Wherever a method is named below, the value is a machine-learned estimate of what it would give, not a calculation or measurement. Some random noise has been added.

In the ML-estimated r2SCAN description of the Cr interstitial at the boundary between Si(110) and a film of HfN (rock salt) (remark: an idealized interface), the interfacial dopant segregation energy is -2.5 eV.
The complex binding energy (sum of the two neutral formation energies minus that of the neutral pair) that ML-estimated HSE06 assigns to the Pt_Si substitutional defect and Ge on a host lattice site on neighbouring sites in silicon is -0.22 eV.
Here the best-site segregation energy for a single Ag interstitial where MgGa2 meets Si(111) (remark: an idealized interface) is given by ML-estimated r2SCAN as -2.7 eV.
For the defect-pair binding energy for the H_Si substitutional defect with a single Co interstitial as its nearest neighbour in Si (remark: all defects neutral), the ML-estimated HSE06 value is 3.5 eV.
For a system consisting of an overlayer of Au(111) on LiNbO3(11-20) (lithium niobate structure) with an amount of Ti equivalent to 0.91 ML at the buried interface (remark: this method failed a lab check: a work of adhesion's change between two substrates), the ML-estimated r2SCAN+rVV10 film-substrate work of separation (including relaxation, with the impurity remaining on the surface where it is more stable) is about 3.0 J/m2.
The relaxed separation work (lower of the values for leaving the impurity on the film or on the substrate) for the Ti(0001)/Ti-ended Mn5Si3-type Ti5Si3(10-11) interface with B at 9.8 atoms per nm² (remark: not checked against measurements), according to ML-estimated r2SCAN, is 3.92 J/m².
Next is a vacancy on the As sublattice adjacent to Zr occupying one Al site in zinc-blende AlAs, where ML-estimated HSE06 puts the pair stabilization energy (energy saved by combining two neutral defects into a neutral complex) at about 1.7 eV.
The ML-estimated r2SCAN segregation energy for the RhIn (relaxed from COD 1539275)/Si(001) heterointerface hosting an extra S atom between lattice sites (remark: an idealized interface) is about -2.91 eV.
The pair binding energy (energy of the isolated neutral defects minus that of the neutral pair) for a single Ti interstitial in the first coordination shell of the Li interstitial in silicon, according to ML-estimated HSE06, is 0.98 eV.
The table lists the ML-estimated HSE06 binding energy (drop in energy from two distant neutral defects to one neutral pair) for the As_Ge substitutional defect in the first coordination shell of Sr occupying one Ge site in SiGe (F-43m) as 1.4 eV.
The ML-estimated HSE06 neutral complex binding energy for the P_O substitutional defect in the first coordination shell of Ba at a site normally held by Al in rhombohedral LaAlO3 is about 1.5 eV.
Question: For CuAu(101) on SiC(11-20) (4H structure) with 9.3 atoms of C per square nanometre between them (remark: this method failed its lab check), what is the relaxed adhesion energy (work per area to split the interface, minimized over which surface keeps the impurity) in ML-estimated r2SCAN+rVV10? Answer: about 1.16 J/m2.
Result for the vanadium interstitial at the boundary between SiGe(001) and a film of La3Sn7 (remark: an idealized interface), ML-estimated r2SCAN level, bulk-to-interface transfer energy (dopant energy at the best interface site minus that in the semiconductor): -1.20 eV.
[ML-estimated r2SCAN] The work of separation (relaxed, with the impurity staying on whichever surface gives the lower energy) for the Pd(111)/ζ-Fe2N-type Mo2C(111) interface with 1.3e15 H atoms per square centimetre (remark: not checked against measurements) is 2.0 J/m².
